Machine-learning estimates for possibly hypothetical materials (not first-principles results)

| formula | space group | theory | result |
|---|---|---|---|
| ZnTe(111)B (F-43m)/CaMoO$_4$(101) (I4$_1$/a) interface, fit 4 | - | ML-r2SCAN+rVV10 | interface dipole 1.56 eV |
| Y$_{12}$In$_5$Bi$_3$Se$_{12}$S$_{18}$ | Cc, no. 9 | ML-hybrid DFT (HSE06) | refractive index 2.60 |